Surrogate-model predictions

ML-estimated hybrid DFT (HSE06) gives a defect pair of a nitrogen atom occupying an oxygen lattice site and a tellurium atom occupying an oxygen lattice site in MgO (space group #225) (remark: shallow levels aren't counted) a trap level E$_t$ − E$_v$ (3+/4+) of 0.18 eV.

estimated hybrid DFT (HSE06) gives a defect pair of an oxygen atom occupying a nitrogen lattice site and a beryllium interstitial in wurtzite GaN (space group #186) (remark: shallow levels aren't counted) a trap level E$_t$ − E$_v$ (1+/3+) of 2.56 eV.

ML-predicted hybrid DFT (HSE06) gives a defect pair of a lutetium atom occupying a hafnium lattice site and a phosphorus atom occupying an oxygen lattice site in ferroelectric orthorhombic HfO$_2$ (remark: shallow levels aren't counted) a trap level E$_t$ − E$_v$ (2-/0) of 2.89 eV.

surrogate hybrid DFT (HSE06) predicts that a defect pair of a chlorine interstitial and a copper interstitial in cubic Y$_2$O$_3$ (remark: shallow levels aren't counted) has a trap level E$_t$ − E$_v$ (2-/0) of 5.07 eV.